Every entry in this file is a machine-learned estimate of what the listed functional would return, not a calculated or measured result. Some random noise has been added.

Property: solute segregation energy (energy with the dopant at its preferred interface site less that with it in the semiconductor); system: N on a host lattice site where Ir meets Si(111) (remark: an idealized interface); ML-estimated r2SCAN value: about -2.3 eV.
Question: For the B interstitial at the boundary between Si(110) and a film of YRh5 (relaxed from COD 1523668) (remark: an idealized interface), what is the segregation energy per dopant atom in ML-estimated r2SCAN? Answer: -4.62 eV.
Here the segregation energy per dopant atom for substitutional Al sitting between the ZrGe (FeB type) film and the Si(111) surface (remark: an idealized interface) is given by ML-estimated r2SCAN as -1.47 eV.
Within the ML-estimated r2SCAN approximation, the segregation energy per dopant atom for interstitial Na in the interfacial region of Nb3Ga/Ge(110) (remark: an idealized interface) takes the value -0.60 eV.
The ML-estimated r2SCAN number for the energy of segregation (dopant at the optimal interface site minus dopant in the semiconductor) of the Ag3Sn/Si(001) interface with an extra Zr atom between lattice sites (remark: an idealized interface) is -1.8 eV.
The predicted solute segregation energy (energy with the dopant at its preferred interface site less that with it in the semiconductor) for the HfSi/SiGe(001) interface with Sn at a site normally held by Si (remark: an idealized interface), using ML-estimated r2SCAN, is -0.05 eV.
This section concerns an interstitial vanadium atom at the interface of CuAl on SiGe(110) (remark: an idealized interface), whose segregation energy (final minus initial energy as the dopant leaves the semiconductor interior for the best interface site) in ML-estimated r2SCAN is -2.67 eV.
The ML-estimated r2SCAN prediction for the segregation energy per dopant atom of Ru at an interstitial site in the interfacial region of amorphous Al0.6Si0.4O1.7/Si(001) (remark: an idealized interface; a learned potential made the glass) is about -0.1 eV.
The ML-estimated r2SCAN segregation energy per atom (most stable interface position minus a position inside the semiconductor) for N on a host lattice site in the interfacial region of NiGe/Si(001) (remark: an idealized interface) is -2.3 eV.
The dopant segregation energy for Sb on a host lattice site in the interfacial region of amorphous SiO2/Ge(001) (remark: an idealized interface; a learned potential made the glass), according to ML-estimated r2SCAN, is about -0.42 eV.
What does ML-estimated r2SCAN give for the best-site segregation energy (interface minus semiconductor interior) of an interface between Ti3Sb and Si(001) containing Ga at a site normally held by Si (remark: an idealized interface)? -1.4 eV.
The ML-estimated r2SCAN number for the segregation energy (minimum dopant energy over interface sites minus its energy within the semiconductor) of the Pd_i defect at the interface of Si(110) with an overlayer of ZrSi2 (C49) (remark: an idealized interface) is -1.6 eV.
What does ML-estimated r2SCAN give for the dopant segregation energy of a single Ag interstitial in the interfacial region of Au (fcc)/Si(001) (remark: an idealized interface)? -2.3 eV.
For one W atom in an interstitial position at the Si(111) face beneath a layer of Mg (hcp) (remark: an idealized interface), ML-estimated r2SCAN gives the segregation energy (final minus initial energy as the dopant leaves the semiconductor interior for the best interface site) as about -1.0 eV.
